Estimated by a model fitted to DFT

At the estimated HSE06 level, Nb at a site normally held by Al with an empty Al lattice site as its nearest neighbour in α-Al2O3 (R-3c) (remark: shallow levels aren't counted) shows an energy of the -1/-2 transition above the valence band top of 5.08 eV. According to ML-predicted HSE06, interstitial Be next to interstitial H in bulk 2H-MoS2 (remark: shallow levels aren't counted) has a +1/0 level relative to the VBM of 1.34 eV. At the estimated HSE06 level, the Ca_Ti-Ga_Ti pair in rutile TiO2 (remark: shallow levels aren't counted) shows a transition level above valence band (-1/-3) of 0.77 eV. According to ML-estimated HSE06, P on Si's site next to Re on Si's site in β-Si3N4 (P63/m) (remark: shallow levels aren't counted) has a transition level above valence band (-3/-4) of 5.52 eV. At the ML-predicted HSE06 level, a single Ga atom replacing C immediately neighbouring the Mg-on-Si substitution in 4H-SiC shows an energy gain upon Ga_C(+1) + Mg_Si(0) → Ga_C–Mg_Si(+1) of 2.29 eV. According to estimated HSE06, a nearest-neighbor pair of a vacant Zr site and substitutional Ga on the Zr sublattice in monoclinic ZrO2 (P21/c) (remark: shallow levels aren't counted) has a 0/-1 ionization level above the VBM of 1.14 eV. According to ML-estimated HSE06, the Nb_Hf-F_i pair in monoclinic HfO2 has a binding energy at E_F = the host's own trapped hole's level of -0.43 eV. At the surrogate HSE06 level, Mg on Hf's site next to a vacancy of Zr in Hf0.5Zr0.5O2 in hafnia's polar orthorhombic form, with Hf and Zr in alternate (001) planes (remark: shallow levels aren't counted) shows an energy of the -1/-2 transition above the valence band top of 1.55 eV. According to estimated HSE06, the Br_N-Cl_i pair in wurtzite GaN (remark: shallow levels aren't counted) has a +3/+1 level, VBM-referenced of 1.4 eV. At the ML-estimated r2SCAN level, interstitial Sr, q = +2 in ZnSe (F-43m) (zinc-blende) shows a migration barrier of 1.18 eV. At the ML-predicted HSE06 level, the 1NN complex of a single Na atom replacing Ga with the Ag-on-Ga substitution in zinc-blende GaP shows an energy released by the reaction Ag_Ga(0) + Na_Ga(-1) → Ag_Ga–Na_Ga(-1) of 0.48 eV. At the ML-estimated HSE06 level, P on the In site paired with a vacant O site in bixbyite In2O3 shows a fixed-charge binding energy (q = +2) of 1.17 eV. At the ML-predicted HSE06 level, an extra Co atom between lattice sites adjacent to the La_Ge substitutional defect in quartz-type GeO2 (remark: shallow levels aren't counted) shows a transition level above valence band (+1/0) of 3.12 eV. At the estimated r2SCAN level, W on interstitial sites [+6] in LaAlO3 (R-3c) (rhombohedral) shows a migration barrier of 3.95 eV. According to ML-estimated HSE06, Ta on Si's site next to a vacancy of N in orthorhombic Si2N2O (remark: shallow levels aren't counted) has a E_C − ε(0/-1) of 1.93 eV. At the ML-estimated HSE06 level, a complex of C at an Al site and Ca replacing an Al atom in w-AlN shows a pair binding energy at total charge 0 of 1.19 eV. At the surrogate HSE06 level, the C_N-Y_B complex in cubic BN shows a stabilization energy of the pair in C_N(-1) + Y_B(0) → C_N–Y_B(-1) of -0.46 eV. According to surrogate r2SCAN, Br_i in the -1 charge state in ZnS (zinc-blende) has a migration barrier of 0.73 eV. At the ML-HSE06 level, interstitial As atoms carrying total charge +5 in bixbyite Y2O3 shows a diffusion barrier of 2.36 eV. According to ML-r2SCAN, Mo_i(+1) in C (diamond-cubic) has a migration enthalpy of 3.31 eV. At the surrogate HSE06 level, the Ba_Sn-Fe_i pair in rutile SnO2 (P42/mnm) shows a Fermi-level-dependent binding energy at the valence band's top of 0.48 eV. According to ML-predicted r2SCAN, interstitial Fe diffusion in Sc2O3 (Ia-3) (bixbyite, charge +2) has an activation energy for migration of 1.46 eV. According to ML-predicted HSE06, Si on Ga's site next to interstitial F in zinc-blende GaAs (F-43m) has a binding energy evaluated at the valence band's top of 0.06 eV. At the estimated r2SCAN level, Lu on the Ir site paired with a Ir vacancy in fcc Ir shows a migration enthalpy of 2.74 eV. At the ML-estimated HSE06 level, a nearest-neighbor pair of a nickel interstitial and molybdenum on the tungsten site in bulk 2H-WS2 shows a binding energy for Mo_W(0) + Ni_i(0) → Mo_W–Ni_i(0) of -0.06 eV. According to ML-estimated r2SCAN, Mn(i) [+4] in cuprite Cu2O has a rate-limiting migration barrier of 0.89 eV. At the surrogate HSE06 level, a complex of substitutional gallium on the silicon sublattice and manganese in place of one silicon atom in hafnon, HfSiO4 (remark: shallow levels aren't counted) shows a -1/-2 ionization level above the VBM of 3.4 eV. According to surrogate HSE06, a sulfur atom occupying an oxygen site next to silicon at a gallium site in crystalline InGaZnO4, with Ga and Zn ordered in rows has a pair binding energy (S_O(+2) + Si_Ga(+1) → S_O–Si_Ga(+3)) of -0.95 eV. According to ML-predicted r2SCAN, vacancy-mediated I_O (V_O partner) carrying total charge +3 in zircon, ZrSiO4 has a hopping barrier for long-range diffusion of 2.88 eV. According to ML-predicted HSE06, the nearest-neighbour configuration of Fe at an interstitial site and substitutional Sb on the Si site in Si-I (remark: shallow levels aren't counted) has an energy of the +2/+1 transition above the valence band top of 0.34 eV. According to estimated HSE06, the Ga_Si-Se_Ge complex in zinc-blende SiGe (F-43m) (an ordered alloy) (remark: shallow levels aren't counted) has a +1/0 transition level relative to the CBM (downward) of 0.06 eV. According to ML-HSE06, a nearest-neighbor pair of a N_O substitution and lithium substituting for magnesium in MgO (Fm-3m) has a charge-neutral pair binding energy of 1.56 eV.